Machine-learning estimates for real and hypothetical materials (not simulated directly):

ML-r²SCAN run on TaPd3/β-Ga2O3 (010) finished: interface energy = 1.25 J/m²
ML-r²SCAN run on PtGe on c-BN(110) finished: interface energy = 3.85 J/m²
ML-r²SCAN run on ScPt/Ga2AsP (110) finished: interface energy = 0.33 J/m²
ML-r²SCAN run on Ni3Si on O-terminated diamond(001) finished: interface energy = -0.92 J/m²
ML-r²SCAN run on Pt3Sn/Si (111) finished: interface energy = -1.22 J/m²
ML-r²SCAN run on PdSn4 on SiGe(110) finished: interface energy = 0.65 J/m²
ML-r²SCAN run on Ti2Ga/CdTe (110) finished: interface energy = 0.69 J/m²
ML-r²SCAN run on VSi2 on 6H-SiC(000-1) finished: interface energy = 2.57 J/m²